Surrogate-model predictions

Task: estimate the ML-r2SCAN+rVV10 result for Pa-3 PtAs2(110) on Pnma SrZrO3(001).
Answer: work of separation per unit area 1.24 J/m2

Task: estimate the ML-r2SCAN+rVV10 result for rhombohedral Ga2O3(01-12) on top of cubic Rb2TeCl6(100).
Answer: work of separation per unit area 0.35 J/m2

Task: estimate the ML-r2SCAN+rVV10 result for α-W(100) on top of tetragonal FeNi(100).
Answer: work of separation per unit area 5.13 J/m2

Task: estimate the ML-r2SCAN+rVV10 result for α-W(111) on top of rhombohedral Ga2O3(0001) (remark: this method failed a lab check: work of separation).
Answer: work of separation per unit area 2.54 J/m2

Q: What does ML-r2SCAN+rVV10 give for hexagonal VP(10-10) on top of cubic Laves phase ScNi2(110)?
A: The work of separation per unit area is 3.58 J/m2.

Task: estimate the ML-r2SCAN+rVV10 result for P-421m BaS3(101) on Fm-3m SrF2(111).
Answer: work of separation per unit area 0.38 J/m2

Q: What does ML-r2SCAN+rVV10 give for cubic LaCd(111) on top of monoclinic HfSe3(001) (remark: this method failed a lab check: work of separation)?
A: The work of separation per unit area is 2.13 J/m2.

Task: estimate the ML-r2SCAN+rVV10 result for corundum-structured In2O3(01−12) covered by Ni(111) (remark: this method failed a lab check: a work of adhesion's change between two substrates).
Answer: interface separation energy 2.13 J/m2

Task: estimate the ML-r2SCAN+rVV10 result for cubic ScPt3(100) on top of monoclinic ZrTe3(001).
Answer: work of separation per unit area 1.91 J/m2

Task: estimate the ML-r2SCAN+rVV10 result for Im-3m V(110) on Fm-3m Ir2P(100).
Answer: work of separation per unit area 6.74 J/m2

Task: estimate the ML-r2SCAN+rVV10 result for hexagonal Nb2AlC(0001) on top of orthorhombic perovskite SrRuO3(100).
Answer: work of separation per unit area 3.66 J/m2

Task: estimate the ML-r2SCAN+rVV10 result for monoclinic Nb2Se3(10-1) on top of monoclinic LaNbO4(110) (remark: this method failed a lab check: work of separation).
Answer: work of separation per unit area 0.67 J/m2

Task: estimate the ML-r2SCAN+rVV10 result for anti-ThCr2Si2-type Gd2BiO2(101) on top of L21 Co2FeSi(111).
Answer: work of separation per unit area 2.24 J/m2

Q: What does ML-r2SCAN+rVV10 give for hexagonal AlB2(10-11) on top of cubic AlSb(100) (remark: this method failed a lab check: work of separation)?
A: The work of separation per unit area is 1.41 J/m2.

Task: estimate the ML-r2SCAN+rVV10 result for Pm-3m Ba3SnO(110) on Cmcm ScSi(010).
Answer: work of separation per unit area 0.7 J/m2

Task: estimate the ML-r2SCAN+rVV10 result for trigonal HfS2(0001) on top of hexagonal WSe2(0001).
Answer: work of separation per unit area 0.28 J/m2

Task: estimate the ML-r2SCAN+rVV10 result for cubic LiZn(110) on top of bcc Na(111).
Answer: work of separation per unit area 0.92 J/m2

Task: estimate the ML-r2SCAN+rVV10 result for Cmcm ScGe2(021) on Pnma Ir3Si4(100).
Answer: work of separation per unit area 2.52 J/m2

Task: estimate the ML-r2SCAN+rVV10 result for CsCl-type NdCd(111) on top of hexagonal TaB2(0001).
Answer: work of separation per unit area 3.77 J/m2

Q: What does ML-r2SCAN+rVV10 give for tetragonal Hf3Si2(110) on top of tetragonal ZnP2(001) (remark: this method failed a lab check: work of separation)?
A: The work of separation per unit area is 2.87 J/m2.

Q: What does ML-r2SCAN+rVV10 give for cubic PrB6(111) on top of rock-salt ThP(100)?
A: The work of separation per unit area is 1.4 J/m2.

Task: estimate the ML-r2SCAN+rVV10 result for ZnO(11−20) covered by Rh(001) (remark: this method failed a lab check: a work of adhesion's change between two substrates).
Answer: interface separation energy 1.84 J/m2

Q: What does ML-r2SCAN+rVV10 give for Fm-3m Co2FeAl(110) on P63/mmc ZrNi3(10-10)?
A: The work of separation per unit area is 4.22 J/m2.

Task: estimate the ML-r2SCAN+rVV10 result for tetragonal BaNb7O9(001) on top of half-Heusler NbFeSb(100) (remark: this method failed a lab check: work of separation).
Answer: work of separation per unit area 1.7 J/m2

Q: What does ML-r2SCAN+rVV10 give for P6/mmm BaAg5(11-21) on Pm-3m SrHg(111)?
A: The work of separation per unit area is 1.36 J/m2.

Q: What does ML-r2SCAN+rVV10 give for monoclinic CuAl(10-1) on top of α-Al(100)?
A: The work of separation per unit area is 2.15 J/m2.

Task: estimate the ML-r2SCAN+rVV10 result for Pm-3n Nb3Te(111) on P63/mmc Ta4AlC3(0001).
Answer: work of separation per unit area 3.81 J/m2

Q: What does ML-r2SCAN+rVV10 give for cubic RhSi(111) on top of rhombohedral CaPtF6(01-12) (remark: this method failed a lab check: work of separation)?
A: The work of separation per unit area is 0.92 J/m2.

Task: estimate the ML-r2SCAN+rVV10 result for cubic SrMg(100) on top of tetragonal Sn(110).
Answer: work of separation per unit area 1.86 J/m2

Q: What does ML-r2SCAN+rVV10 give for TaN-terminated tungsten carbide-structured TaN(10−11) covered by Mo(110) (remark: this method has passed no lab check, and failed one on pairs that react)?
A: The interface separation energy is 4.37 J/m2.

Task: estimate the ML-r2SCAN+rVV10 result for cubic TlBr(110) on top of half-Heusler LiZnP(110).
Answer: work of separation per unit area 0.81 J/m2

Task: estimate the ML-r2SCAN+rVV10 result for orthorhombic V3B4(001) on top of rock-salt TbAs(100).
Answer: work of separation per unit area 2.99 J/m2